# ML estimates for possibly hypothetical materials (not calculations)

- non-crystalline Ge27Si5S37Se31: ML-r²SCAN+D3 (remark: a learned potential made the glass) predicted band gap Eg excluding band-tail states 2.03 eV
- Ge1 Pt2 Sn1 [Cmcm]: ML-r²SCAN modulus of rigidity 47.0 GPa